Surrogate-model predictions

Compound, Theory, Remark, Interfacial work of separation [J/m2]
hexagonal C(0001)/hexagonal Be(10-10) junction, ML-estimated r2SCAN+rVV10, -, 0.36
CuZn(110) on N-ended TaN(11−21) (ε-TaN structure), ML-estimated r2SCAN+rVV10, "this method has passed no lab check, and failed one on pairs that react", 2.12
hexagonal NbAu₂(10-11)/rhombohedral CsICl₂(10-11) junction, ML-estimated r2SCAN+rVV10, this method failed a lab check: work of separation, 1.78
CrB-type TaB(111)/δ-NbN(100) junction, ML-estimated r2SCAN+rVV10, -, 3.24